Surrogate-model predictions

Im-3m W(111) on Fm-3m HoS(100) / estimated r2SCAN+rVV10 / work of separation 2.41 J/m²
Fm-3m Ag(111) on Pm-3m YbIn(111) / estimated r2SCAN+rVV10 / work of separation 2.01 J/m²